These calculated values have been blurred a little, so none is exact

## Ga<sub>2</sub>O<sub>3</sub> (gallium oxide) [C2/m], Ar<sub>i</sub> migration, β-phase, neutral
approximate r2SCAN results
migration barrier (along [0 1 0]): 0.14 eV

## HfO2 [Pca21], N on O's site next to a vacancy of O
approximate HSE06 results
remark: a level of N_O–v_O may be missing
binding energy (positive if they attract) (N_O(-1) + v_O(+1) → N_O–v_O(0)): 0.66 eV